Approximate values from a learned model for possibly hypothetical materials (not simulated directly):

[ML-r2SCAN+rVV10] Ba2MgIn2As4 in C2/m, (100) surface, from the bulk band edges: VBM depth below vacuum = 4.27 eV
[ML-HSE06] LaBO2Se (310) in Cmc2_1, from the bulk band edges: VBM depth below vacuum = 5.60 eV
[ML-r2SCAN+rVV10] SnInF3 (001) in P2_1/m, from the bulk band edges: VBM depth below vacuum = 4.98 eV
[ML-r2SCAN] LaSeF in P63/mmc, (0001) surface, from the bulk band edges: VBM depth below vacuum = 5.23 eV
[ML-HSE06] La3SbO6 (010) in Cmc2_1, from the bulk band edges: VBM depth below vacuum = 5.19 eV
[ML-HSE06] RaF2 in Fm-3m, (111) surface, from the bulk band edges: VBM depth below vacuum = 8.59 eV
[ML-r2SCAN] FeGa2Se4 in I-4, (112) surface, from the bulk band edges: VBM depth below vacuum = 5.63 eV
[ML-r2SCAN+rVV10] Ge3As2S6 (112) in P-42m, from the bulk band edges: VBM depth below vacuum = 5.33 eV
[ML-HSE06] Na2SAs4·H2As in P21, (001) surface, from the bulk band edges: VBM depth below vacuum = 4.82 eV
[ML-r2SCAN+U] MnNa6I2Br6 (110) in Fm-3m, from the bulk band edges: VBM depth below vacuum = 6.15 eV
[ML-HSE06] BaSb2O6 (021) in C2/c, from the bulk band edges: VBM depth below vacuum = 7.88 eV
[ML-r2SCAN] Ru2In2O7 (100) in Fd-3m, from the bulk band edges: VBM depth below vacuum = 4.90 eV